These calculated values have been blurred a little, so none is exact

approximate r2SCAN gives interstitial C diffusion in BAs (F-43m) (zinc-blende, charge -2) a migration barrier (at least along [0 0 1]) of 1.4 eV.